Surrogate-model predictions

Task: estimate the ML-estimated r2SCAN+rVV10 result for a D0a Cu$_3$Al(100)/hexagonal Sr(10$\bar{1}$0) junction.
Answer: work per unit area to separate the interface into two free surfaces 1.82 J/m^2

Task: estimate the ML-estimated r2SCAN+rVV10 result for a cubic ZrRu(110)/hexagonal Pt$_2$Si$_3$(0001) junction.
Answer: work per unit area to separate the interface into two free surfaces 3.85 J/m^2